Machine-learning estimates, not calculations

fcc Pd (110)/hexagonal MgB2 (10-10)
functional: ML-r²SCAN+rVV10
work per unit area to separate the interface into two free surfaces: 4.5 J/m²